At the ML-r2SCAN+rVV10 level, monoclinic RbMg25Sn6Sb6P3 (Cc, No. 9) shows a mh of 0.76 mₑ.